Surrogate-model predictions

formula	symmetry	case	functional	result
zinc-blende BAs	-	Nb_B-V_B pair [+1]	surrogate r2SCAN	energy barrier for diffusion (excluding formation) 3.97 eV
ZrO2	P42/nmc	C_O with a neighbouring V_O [+2], tetragonal	ML-predicted r2SCAN	migration barrier 1.37 eV
MgO	-	0 state of mobile interstitial Ag, rock-salt	estimated r2SCAN	diffusion barrier 0.28 eV
SiC	-	In on the Si site paired with a Si vacancy in charge state -1, 3C	surrogate HSE06	migration energy 5.28 eV
zinc-blende InP	-	interstitially diffusing C [+4]	ML-estimated r2SCAN	kinetic barrier to long-range diffusion 1.77 eV
Cu2O	-	Pt_int(0), cuprite	surrogate r2SCAN	migration barrier 0.56 eV
NiSi2	Fm-3m	vacancy-mediated lutetium diffusion, fluorite-type, on Ni's site, paired with a vacancy of Ni	ML-predicted r2SCAN	activation energy for migration 3.3 eV
HfO2	Pca21	In migration by the interstitial mechanism, polar orthorhombic, charge +3	surrogate HSE06	energy barrier for diffusion (excluding formation) 2.13 eV
Sc2O3	Ia-3	interstitial Zr diffusion, bixbyite, charge +2	ML-predicted r2SCAN	activation energy for migration 2.24 eV
Si	Fd-3m	Se migration by the interstitial mechanism, diamond-cubic, charge 0	surrogate HSE06	rate-limiting migration barrier 1.47 eV
Al2O3	-	vacancy-mediated Ba_Al (V_Al partner) carrying total charge -4, corundum	ML-r2SCAN	hopping barrier for long-range diffusion 2.91 eV
CaF2	Fm-3m	vacancy-mediated barium diffusion, fluorite-type, on Ca's site, paired with a vacancy of Ca, charge -2	surrogate HSE06	energy barrier for diffusion (excluding formation) 2.6 eV
WC-type TaN	-	vacancy-mediated Sr_N (V_N partner)	ML-r2SCAN	migration barrier 4.66 eV
Ni	Fm-3m	Na hopping via vacancies, fcc, on Ni's site, paired with a vacancy of Ni	ML-predicted r2SCAN	migration energy 1.45 eV
Co	P63/mmc	Br migration by the vacancy mechanism, hcp, on Co's site, paired with a vacancy of Co	ML-predicted r2SCAN	long-range migration barrier 0.88 eV
In2O3	-	interstitial B atom in the +1 charge state, bixbyite	ML-estimated r2SCAN	long-range migration barrier 1.5 eV
diamond	-	Au_C-V_C pair carrying total charge +1	estimated r2SCAN	activation energy for migration 8.33 eV
CoSi2	-	Cu(Si) diffusing via V(Si), fluorite-type	surrogate r2SCAN	energy barrier for diffusion (excluding formation) 1.73 eV
Ga2O3	C2/m	As_int in the -1 charge state, β-phase	ML-predicted r2SCAN	activation energy for migration 0.71 eV
YF3	Pnma	+4 state of Hf interstitial, orthorhombic	ML-r2SCAN	kinetic barrier to long-range diffusion 2.29 eV
zinc-blende GaP	-	interstitial B atoms with charge +3	estimated r2SCAN	migration barrier 1.28 eV
SnO	P4/nmm	interstitial Hf in the +2 charge state, tetragonal	surrogate r2SCAN	migration barrier 1.24 eV
rock-salt ZrN	-	B_N bound to a nearest-neighbour N vacancy	estimated r2SCAN	migration barrier 4.16 eV
zinc-blende CdTe	-	Hf_i in the +3 charge state	ML-predicted r2SCAN	activation energy for migration 1.23 eV